Estimated by a model fitted to DFT

zinc-blende SiGe (F-43m), Ga on Si's site next to Mn on Si's site, an ordered alloy
functional: ML-predicted DFT-HSE06
remark: shallow levels aren't counted
transition level above valence band (-1/-2): 0.92 eV

ZnTe (F-43m), Cd migration by the interstitial mechanism, zinc-blende, charge 0
functional: ML-DFT-r2SCAN
migration barrier: 0.73 eV